Machine-learning estimates, not calculations

## Pnma FeB(001) on R3m KBrO3(11-20)
ML-predicted r²SCAN+rVV10 results
remark: this method failed a lab check: work of separation
ideal work of separation: 2.6 J/m2

## Fddd SrN6(011) on Fd-3m CoCr2O4(110)
ML-predicted r²SCAN+rVV10 results
ideal work of separation: 1.21 J/m2